Estimates, from a fitted model

For each compound: ML-estimated band gap [eV]; ML-estimated energy of formation [eV/at.]
Mn₃Si₃O₁₀ 2.86 -2.67
CrGaN3 1.81 -0.32
P₀.₇₃As₀.₂₇ 0.18 -0.03
CsPrZnSe3 2.52 -1.63
TmYO₃ 5.88 -3.94
Ce4As2Se3 1.01 -1.97
Zn0.98Co0.02Cu2SiTe4 1.37 -0.26
Hg₀.₁Be₀.₉S 3.29 -1.08
Sm₂SrBaS₂O₁₁ 6.44 -2.92
K₀.₇₅Br₀.₂₅SrVO₄ 3.32 -2.74
Na2Sn2Se5 1.99 -0.71
Cu₃As₇S₁₉ 1.60 -0.12
Fe2Se3 0.76 -0.35
Al₂BaSe₄ 4.19 -1.56
Ti₃Nd₂Ag₂O₁₀ 3.00 -2.92
V₀.₄Nb₀.₆O₂F 2.64 -2.81